Predictions of a model fitted to DFT for known or invented materials.

Task: estimate the ML-HSE06 + spin-orbit coupling result for the AlAs/GaAs$_{0.25}$P$_{0.6875}$Sb$_{0.0625}$ heterojunction grown on GaAs(001) (remark: this method failed a lab check).
Answer: conduction band lineup (GaAs$_{0.25}$P$_{0.6875}$Sb$_{0.0625}$ measured from AlAs) 0.11 eV

Q: What does ML-HSE06 + spin-orbit coupling give for the CdS$_{0.5}$Se$_{0.5}$/InAs$_{0.9375}$Sb$_{0.0625}$ heterojunction grown on MgS$_{0.3125}$Te$_{0.6875}$(001) (remark: this method failed a lab check)?
A: The valence band lineup (CdS$_{0.5}$Se$_{0.5}$ measured from InAs$_{0.9375}$Sb$_{0.0625}$) is -0.97 eV.